ML estimates for possibly hypothetical materials:

The (11-20) surface of Cr14CuSiNi7Ru7 (R3m) was studied in ML-r2SCAN meta-GGA, where its surface energy equals 2.4 J/m².
Within ML-r2SCAN meta-GGA, a (0001) slab of Ti₂ZnMgO₆ (R3, no. 146) is found to have an ionization potential (IP) of 6.5 eV.
Within ML-DFT (PBEsol), a neutral vacant Cl site (Vac(Cl)) in GdClZn₂ (Cmcm, no. 63) (chlorine-rich environment) is found to have a formation energy E_f of 3.4 eV.
a-Ge₂₂As₃₀Al₆Se₄₂ was studied in an ML model of a learned potential, where its mass density ρm equals 4.4 g/cm^3.